Neural-network predictions for real and hypothetical materials (not calculations):

## Cu2SeS (#140)
ML-r2SCAN meta-GGA results
room-temperature resistivity: 39.2 μΩ cm

## barium ruthenium iridium boride BaRuIrB2 (#15)
ML-DFT (PBEsol) results
room-temperature resistivity: 37.0 μΩ cm